Machine-learning estimates, not calculations

| Formula | Space group | System | Theory | Binding energy (positive if they attract) (In_Hf(0) + K_i(+1) → In_Hf–K_i(+1)) [eV] |
|---|---|---|---|---|
| monoclinic HfO2 | P21/c | nearest-neighbor pair of an extra, interstitial potassium atom and indium at a hafnium site | surrogate HSE06 | 0.32 |